melt-quenched amorphous Ba0.83Sc0.15Si0.02O1.095 by ML-r2SCAN+rVV10 (remark: a learned potential made the glass) → volumetric mass density 5.3 g/cm³
amorphous Fe55Nb45 oxide by ML-r2SCAN+rVV10 (remark: a learned potential made the glass) → volumetric mass density 4.8 g/cm³
melt-quenched amorphous SiAlZrCaOxNy (Si:Al:Zr:Ca = 59:17:16:8, O:N = 56:44) by ML-r2SCAN+rVV10 (remark: a learned potential made the glass) → volumetric mass density 3.3 g/cm³
amorphous Nb76Al12Si12 oxide by ML-r2SCAN+rVV10 (remark: a learned potential made the glass) → volumetric mass density 3.8 g/cm³
melt-quenched amorphous Al0.65Nb0.18Hf0.17O1.765 by ML-r2SCAN+rVV10 (remark: a learned potential made the glass) → volumetric mass density 4.9 g/cm³
melt-quenched amorphous Ti0.85Sn0.15O2 by ML-r2SCAN+rVV10 (remark: a learned potential made the glass) → volumetric mass density 4.4 g/cm³
amorphous Fe66Ba19Zr15 oxynitride with 13% N by ML-r2SCAN+rVV10 (remark: a learned potential made the glass) → volumetric mass density 5.3 g/cm³
melt-quenched amorphous Te0.84Nb0.16O2.08 by ML-r2SCAN+rVV10 (remark: a learned potential made the glass) → volumetric mass density 5.4 g/cm³
melt-quenched amorphous Ge0.68Hf0.22Si0.1O2 by ML-r2SCAN+rVV10 (remark: a learned potential made the glass) → volumetric mass density 4.7 g/cm³
melt-quenched amorphous Si0.78Li0.16Al0.06O1.73 by ML-r2SCAN+rVV10 (remark: a learned potential made the glass) → volumetric mass density 2.3 g/cm³
melt-quenched amorphous Zr0.65Ba0.35O1.65 by ML-r2SCAN+rVV10 (remark: a learned potential made the glass) → volumetric mass density 5.3 g/cm³
melt-quenched amorphous Sr0.79Ge0.13Hf0.08O1.21 by ML-r2SCAN+rVV10 (remark: a learned potential made the glass) → volumetric mass density 4.9 g/cm³
amorphous Ni53Pb40P7 by ML-r²SCAN (remark: a learned potential made the glass) → volumetric mass density 10.0 g/cm³
amorphous As8Ge11Te57S24 by ML-r2SCAN+rVV10 (remark: a learned potential made the glass) → volumetric mass density 4.8 g/cm³
amorphous Si66La22Zr12 oxynitride with 42% N by ML-r2SCAN+rVV10 (remark: a learned potential made the glass) → volumetric mass density 4.1 g/cm³
amorphous Co35Fe37Hf28 by ML-r²SCAN (remark: a learned potential made the glass) → volumetric mass density 10.9 g/cm³
amorphous Fe63B24P13 by ML-r²SCAN (remark: a learned potential made the glass) → volumetric mass density 6.8 g/cm³
melt-quenched amorphous Sn0.42As0.04P0.54 by ML-r2SCAN+rVV10 (remark: a learned potential made the glass) → volumetric mass density 4.8 g/cm³
amorphous Al74Si16Ti10 oxide by ML-r2SCAN+rVV10 (remark: a learned potential made the glass) → volumetric mass density 3.1 g/cm³
amorphous ZnO-SnO<sub>2</sub>-In<sub>2</sub>O<sub>3</sub> (molar ratio 57.9:36.8:5.3) by ML-r2SCAN+rVV10 (remark: a learned potential made the glass) → volumetric mass density 6.2 g/cm³
amorphous Zr54La26P12Hf8 oxide by ML-r2SCAN+rVV10 (remark: a learned potential made the glass) → volumetric mass density 5.7 g/cm³
melt-quenched amorphous As0.16Te0.24Se0.6 by ML-r2SCAN+rVV10 (remark: a learned potential made the glass) → volumetric mass density 4.8 g/cm³
a-Mn0.74B0.26 by ML-r²SCAN (remark: a learned potential made the glass) → volumetric mass density 6.1 g/cm³
amorphous Si8Sb62Se30 by ML-r2SCAN+rVV10 (remark: a learned potential made the glass) → volumetric mass density 5.4 g/cm³
amorphous Mo oxynitride with 13% N by ML-r2SCAN+rVV10 (remark: a learned potential made the glass) → volumetric mass density 4.9 g/cm³
melt-quenched amorphous Pb0.15Ge0.54Se0.31 by ML-r2SCAN+rVV10 (remark: a learned potential made the glass) → volumetric mass density 5.6 g/cm³
melt-quenched amorphous SiMgBOxNy (Si:Mg:B = 56:39:5, O:N = 50:50) by ML-r2SCAN+rVV10 (remark: a learned potential made the glass) → volumetric mass density 2.8 g/cm³
melt-quenched amorphous Co0.43Te0.57 by ML-r2SCAN+rVV10 (remark: a learned potential made the glass) → volumetric mass density 6.6 g/cm³
amorphous W60Ge40 oxide by ML-r2SCAN+rVV10 (remark: a learned potential made the glass) → volumetric mass density 4.8 g/cm³
melt-quenched amorphous Ag0.1Ge0.14Te0.54Se0.22 by ML-r2SCAN+rVV10 (remark: a learned potential made the glass) → volumetric mass density 5.7 g/cm³
amorphous Co52Fe36Zr12 by ML-r²SCAN (remark: a learned potential made the glass) → volumetric mass density 8.1 g/cm³
melt-quenched amorphous Bi0.5Nb0.29Ti0.18La0.03O1.88 by ML-r2SCAN+rVV10 (remark: a learned potential made the glass) → volumetric mass density 6.7 g/cm³